Calculated results with some random noise added

{"formula": "monoclinic hafnium dioxide", "case": "sulfur–niobium complex (SO–NbHf)", "xc": "approximate HSE06", "remark": "some electrons of Nb_Hf–S_O(-2) may be the host's own; a level of Nb_Hf–S_O may be missing", "binding energy (positive if they attract) (Nb_Hf(-1) + S_O(-1) → Nb_Hf–S_O(-2)) [eV]": 0.76}
{"formula": "α-aluminium oxide", "case": "lanthanum–fluorine complex (LaAl–FO)", "xc": "approximate HSE06", "remark": "some electrons of F_O–La_Al(-2) may be the host's own", "binding energy (positive if they attract) (Fermi level at the conduction band's bottom) [eV]": 2.56}
{"formula": "wurtzite AlN", "sg": "P63mc", "case": "C on N's site next to Sc on Al's site", "xc": "approximate HSE06", "binding energy (positive if they attract) (between neutral defects) [eV]": -0.28}
{"formula": "CuAu-type In0.5Ga0.5As", "case": "vacancy–zinc complex (VIn–ZnGa), ordered alloy", "xc": "approximate HSE06", "remark": "Zn_Ga–v_In(0) can rearrange into a lower defect; the host may rearrange around Zn_Ga–v_In(0); v_In can rearrange into a lower defect", "binding energy (positive if they attract) (Fermi level at the conduction band's bottom) [eV]": -0.39}
{"formula": "4H-carborundum", "sg": "P63mc", "case": "fluorine–silicon complex (F_i–Si_C)", "xc": "approximate HSE06", "binding energy (positive if they attract) (Si_C(0) + F_i(-1) → Si_C–F_i(-1)) [eV]": 0.08}
{"formula": "bixbyite indium sesquioxide", "sg": "Ia-3", "case": "tungsten–germanium complex (WIn–GeIn)", "xc": "approximate HSE06", "binding energy (positive if they attract) (between neutral defects) [eV]": -0.58}
{"formula": "c-elemental silicon", "case": "platinum–boron complex (PtSi–BSi)", "xc": "approximate HSE06", "binding energy (positive if they attract) (between neutral defects) [eV]": 0.63}
{"formula": "α-quartz silicon(IV) oxide", "case": "potassium–boron complex (K_i–B_Si)", "xc": "approximate HSE06", "binding energy (positive if they attract) (B_Si(0) + K_i(+1) → B_Si–K_i(+1)) [eV]": 0.81}
{"formula": "wurtzite gallium mononitride", "case": "fluorine–manganese complex (F_i–Mn_Ga)", "xc": "approximate HSE06", "remark": "Mn_Ga–F_i can rearrange into a lower defect; F_i can rearrange into a lower defect", "binding energy (positive if they attract) (Mn_Ga(+1) + F_i(0) → Mn_Ga–F_i(+1)) [eV]": 1.44}
{"formula": "hafnium(IV) silicate (HfSiO4)", "sg": "I41/amd", "case": "silicon–lanthanum complex (SiHf–LaHf)", "xc": "approximate HSE06", "binding energy (positive if they attract) (La_Hf(-1) + Si_Hf(0) → La_Hf–Si_Hf(-1)) [eV]": 0.46}
{"formula": "zinc-blende InP", "sg": "F-43m", "case": "Cd on In's site next to Cd on In's site", "xc": "approximate HSE06", "remark": "the host may rearrange around Cd_In–Cd_In(0)", "binding energy (positive if they attract) (between neutral defects) [eV]": -0.08}
{"formula": "carbon (C)", "sg": "Fd-3m", "case": "magnesium–boron complex (MgC–BC)", "xc": "approximate HSE06", "binding energy (positive if they attract) (Fermi level at mid-gap) [eV]": 0.06}
{"formula": "molybdenite (molybdenum(IV) sulfide)", "sg": "P63/mmc", "case": "vacancy–rhenium complex (VMo–ReMo)", "xc": "approximate HSE06", "remark": "the donor level of Re_Mo is probably too deep", "binding energy (positive if they attract) (Re_Mo(+1) + v_Mo(-2) → Re_Mo–v_Mo(-1)) [eV]": 1.03}
{"formula": "indium gallium zinc oxide (InGaZnO4)", "sg": "P2/m", "case": "vacancy–zinc complex (VGa–ZnGa), ordered alloy", "xc": "approximate HSE06", "remark": "the host may rearrange around Zn_Ga–v_Ga(-1); the host may rearrange around v_Ga(0); v_Ga can rearrange into a lower defect", "binding energy (positive if they attract) (Zn_Ga(-1) + v_Ga(0) → Zn_Ga–v_Ga(-1)) [eV]": -0.02}
{"formula": "cuprite dicopper oxide", "case": "chlorine–chlorine complex (ClO–ClO)", "xc": "approximate HSE06", "remark": "the host may rearrange around Cl_O(-1)", "binding energy (positive if they attract) (Cl_O(-1) + Cl_O(-1) → Cl_O–Cl_O(-2)) [eV]": 0.98}
{"formula": "wurtzite ZnO", "sg": "P63mc", "case": "Na on Zn's site next to a vacancy of O", "xc": "approximate HSE06", "remark": "a level of Na_Zn may be missing", "binding energy (positive if they attract) (Fermi level at the conduction band's bottom) [eV]": 0.34}
{"formula": "2H-tungsten(IV) selenide", "case": "vacancy–chlorine complex (VW–ClSe)", "xc": "approximate HSE06", "binding energy (positive if they attract) (between neutral defects) [eV]": 3.24}
{"formula": "beta-Ga2O3", "sg": "C2/m", "case": "Mg on Ga's site next to Si on Ga's site", "xc": "approximate HSE06", "binding energy (positive if they attract) (Mg_Ga(0) + Si_Ga(+1) → Mg_Ga–Si_Ga(+1)) [eV]": 0.53}
{"formula": "wurtzite BeO", "sg": "P63mc", "case": "Li on Be's site next to Li on Be's site", "xc": "approximate HSE06", "binding energy (positive if they attract) (between neutral defects) [eV]": 0.49}
{"formula": "zinc-blende gallium monoarsenide", "sg": "F-43m", "case": "vacancy–boron complex (VAs–BGa)", "xc": "approximate HSE06", "remark": "B_Ga–v_As can rearrange into a lower defect; v_As can rearrange into a lower defect", "binding energy (positive if they attract) (B_Ga(0) + v_As(+3) → B_Ga–v_As(+3)) [eV]": 0.48}
{"formula": "β-Si3N4", "sg": "P63/m", "case": "Al on Si's site next to O on N's site", "xc": "approximate HSE06", "remark": "the host may rearrange around Al_Si–O_N(-2); the host may rearrange around O_N(-1)", "binding energy (positive if they attract) (Al_Si(-1) + O_N(-1) → Al_Si–O_N(-2)) [eV]": -0.54}